## ScZr3Si4Te4 (P4mm, No. 99)
ML-r²SCAN+rVV10 results
formation energy per atom: -0.92 eV atom⁻¹